ML estimates for materials that may not exist (not calculations).

We ran ML-DFT-r2SCAN on KScGeO4 in P31c and found that its predicted least direct gap is 4.60 eV.
We ran ML-HSE06+D3 on CuInSiO4 in I-4 and found that its predicted least direct gap is 2.04 eV.
We ran ML-DFT-HSE06 on CsKLiZr2TlO6 in P3 and found that its predicted least direct gap is 4.42 eV.
We ran ML-r2SCAN+rVV10 on Tl(NH3)Ga in Cmc21 and found that its predicted least direct gap is 2.21 eV.
When Tl4AgP3O14 in R-3m is calculated with ML-DFT-HSE06, the predicted least direct gap is 1.55 eV.
When LiBiPd2O4 in P4/nmm is calculated with ML-DFT-HSE06, the predicted least direct gap is 2.09 eV.
We ran ML-DFT-HSE06 on K3SbSe3 in P2_13 and found that its predicted least direct gap is 3.15 eV.
When Cs2K2CuGaS4 in Ibam is calculated with ML-DFT-HSE06, the predicted least direct gap is 3.21 eV.
When Ca2MgN2 in Ibam is calculated with ML-DFT-r2SCAN, the predicted least direct gap is 1.97 eV.
We ran ML-DFT-HSE06 on Cs2AgLuF6 in I4/m and found that its predicted least direct gap is 5.49 eV.
When Sr3TiN3 in Cmcm is calculated with ML-DFT-r2SCAN, the predicted least direct gap is 0.56 eV.
When AgTaCl6 in R-3 is calculated with ML-r2SCAN+rVV10, the predicted least direct gap is 2.12 eV.
When Sr3Ca3Nb2V2O16 in P2_1 is calculated with ML-DFT-HSE06, the predicted least direct gap is 3.94 eV.
We ran ML-DFT-HSE06 on BaNi3F9 in C2221 and found that its predicted least direct gap is 1.22 eV.
We ran ML-r2SCAN+U on BaFeTeO6 in P312 and found that its predicted least direct gap is 0.61 eV.
We ran ML-r2SCAN+rVV10 on C12H10Sb2N2S2 in P21/c and found that its predicted least direct gap is 2.39 eV.
We ran ML-DFT-HSE06 on BaBeGeO4 in P2_1/m and found that its predicted least direct gap is 5.94 eV.
When KNiAlF6 in Imma is calculated with ML-DFT-HSE06, the predicted least direct gap is 6.37 eV.
When KCl5 in Cm is calculated with ML-rev-vdW-DF2, the predicted least direct gap is 2.17 eV.
We ran ML-r2SCAN+rVV10 on SnSb2Te2S2 in R-3m and found that its predicted least direct gap is 0.34 eV.
We ran ML-DFT-r2SCAN on Nb2NiOsSn2 in I-42d and found that its predicted least direct gap is 0.62 eV.
We ran ML-DFT-r2SCAN on ZnGeF4 in Pnma and found that its predicted least direct gap is 4.54 eV.
When In5O5(OH)Cl4 in P2_1/m is calculated with ML-DFT-HSE06, the predicted least direct gap is 3.30 eV.
When CdBe3S4 in R3m is calculated with ML-optB86b-vdW, the predicted least direct gap is 2.66 eV.
We ran ML-DFT-r2SCAN on Ag3CrF6 in R-3c and found that its predicted least direct gap is 1.82 eV.
We ran ML-DFT-HSE06 on Cs2SiSn2Bi4Te4Se7 in C2 and found that its predicted least direct gap is 1.38 eV.
We ran ML-DFT-HSE06 on GeZr3O8 in C2 and found that its predicted least direct gap is 5.76 eV.
When Cu2PbF8 in C2/m is calculated with ML-DFT-r2SCAN, the predicted least direct gap is 1.10 eV.
We ran ML-DFT-HSE06 on Ba2CuMn(Ta2O7)2 in P1 and found that its predicted least direct gap is 2.67 eV.
When Sr2La2O5 in Ima2 is calculated with ML-DFT-HSE06, the predicted least direct gap is 4.45 eV.
When RbPuF5 in C2/c is calculated with ML-r2SCAN+rVV10, the predicted least direct gap is 1.44 eV.
When Fe6F13 in C2 is calculated with ML-DFT-HSE06, the predicted least direct gap is 1.78 eV.